Surrogate-model predictions

estimated HSE06 gives a nearest-neighbor pair of a chromium interstitial and hafnium on the zirconium site in monoclinic ZrO2 a binding energy at E_F = mid-gap of 0.05 eV.
surrogate HSE06 gives a Na interstitial beside a vacant Si site in hafnon (HfSiO4) a complex binding energy, v_Si(0) + Na_i(+1) → v_Si–Na_i(+1) of 2.06 eV.
ML-predicted HSE06 gives the first-neighbour pair formed by B at a site normally held by Si and the Cl interstitial in Si-I a binding energy in the neutral charge state of 1.84 eV.
surrogate HSE06 gives substitutional Li on the Zn site in the first coordination shell of a single Na interstitial in wurtzite ZnO a binding energy in the neutral charge state of 3.22 eV.
ML-predicted HSE06 gives a complex of the N_i defect and the B_Hf substitutional defect at nearest-neighbour separation in monoclinic HfO2 a charge-conserving binding energy for B_Hf(+1) + N_i(+3) → B_Hf–N_i(+4) of 3.05 eV.
estimated HSE06 gives a Ba atom occupying a Hf site next to a N atom occupying an O site in Hf0.5Zr0.5O2 in hafnia's polar orthorhombic form, with Hf and Zr in alternate (001) planes a reaction energy gain for Ba_Hf(-2) + N_O(-1) → Ba_Hf–N_O(-3) of -0.67 eV.
estimated HSE06 gives interstitial beryllium next to a Cr_i interstitial in BN in F-43m a binding energy (attraction positive) for Be_i(+1) + Cr_i(+1) → Be_i–Cr_i(+2) of 1.03 eV.
ML-predicted HSE06 gives the nearest-neighbour configuration of Mg on the W sublattice and the Cl_i defect in 2H-WSe2 a binding energy associated with Mg_W(-1) + Cl_i(+1) → Mg_W–Cl_i(0) of 1.42 eV.
ML-estimated HSE06 gives a nearest-neighbor pair of a zinc atom occupying an aluminum site and bromine replacing a nitrogen atom in wurtzite AlN a binding energy (positive if they attract) (Br_N(+2) + Zn_Al(-1) → Br_N–Zn_Al(+1)) of 1.73 eV.
ML-estimated HSE06 gives a nearest-neighbor pair of Na in place of one Si atom and Mg on the Si site in β-Si3N4 in P63/m a binding energy (positive if they attract) (between neutral defects) of 1.97 eV.
surrogate HSE06 predicts that the nearest-neighbour configuration of the S-on-C substitution and Mg at a site normally held by Si in 4H-SiC has a complex binding energy for total charge +1 of 1.86 eV.
ML-estimated HSE06 gives yttrium substituting for gallium next to a vacancy on the gallium site in β-Ga2O3 an equilibrium binding energy at the host's own trapped hole's level of -0.04 eV.